Fe4HfP12 displays an ML-estimated dielectric constant ε_∞ of 17.1.
Re: ML-estimated volume per atom of As1 O6 Sr2 Y1
It's 13.24 Å³ per atom.
For Al4 Fe3 Gd1 O12 (R32): ML-estimated highest phonon frequency ≈ 94.6 meV
Hint: Ag1 Br5 Te2 has an ML-estimated highest phonon frequency of 208 cm⁻¹.
Typical ML-estimated bulk modulus K of NbTaGa2O8: 205 gigapascals
The room-temperature ML-estimated specific resistance of Ti3Tl [Pm-3m] comes to 160 μΩ cm.
Likewise, Cu1 Nd1 S3 Sm1 possesses an ML-estimated hardness of 7.1 GPa.